formula & space group & case & functional & electron work function [eV] \\
\hline
Ni$_{5}$Co$_{2}$ & #139 & (001) slab & ML-r²SCAN & 4.63 \\
MgSr$_{3}$Ge$_{8}$ & #155 & (02$\bar{2}$1) slab & ML-r²SCAN & 3.76 \\
Pt$_{3}$Se & #86 & (111) slab & ML-r²SCAN+rVV10 & 5.21 \\
AlNi$_{6}$Sn$_{5}$ & #8 & (11$\bar{2}$) slab & ML-r²SCAN & 4.53 \\
Bi$_{20}$Zn$_{3}$Y$_{2}$La$_{12}$ & #115 & (111) slab & ML-r²SCAN+rVV10 & 3.85 \\
ZnCr$_{4}$Si$_{3}$ & #123 & (112) slab & ML-r²SCAN & 4.56 \\
RhTaSi$_{4}$ & #123 & (001) slab & ML-GGA-PBEsol & 4.64 \\
AuAgCe & #136 & (211) slab & ML-r²SCAN & 3.18 \\